According to ML-DFT-r2SCAN, C4H10Cl3N2O2U (space group P-1, triclinic) has a Fröhlich polaron coupling constant for holes of 14.0.
According to ML-DFT-r2SCAN, YIn3S6 (space group P21/m, monoclinic) has a Fröhlich polaron coupling constant for holes of 1.92.
According to ML-r2SCAN+rVV10 and r2SCAN, Ca2TeS (space group P3m1, trigonal) has a Fröhlich polaron coupling constant for holes of 1.96.
At the ML-DFT-r2SCAN level, GaSc3S6 (space group Ia-3) shows a Fröhlich polaron coupling constant for holes of 1.41.
At the ML-r2SCAN+rVV10 and r2SCAN level, Si2As2P2Au2S13 (space group P-1, triclinic) shows a Fröhlich polaron coupling constant for holes of 1.35.
At the ML-DFT-r2SCAN level, Hf3SnO8 (space group I-42m) shows a Fröhlich polaron coupling constant for holes of 4.7.
At the ML-r2SCAN+rVV10 and r2SCAN level, SiAs4Se8 (space group F-43m, cubic) shows a Fröhlich polaron coupling constant for holes of 0.81.
At the ML-DFT-r2SCAN level, YScO2S (space group P21/m) shows a Fröhlich polaron coupling constant for holes of 2.43.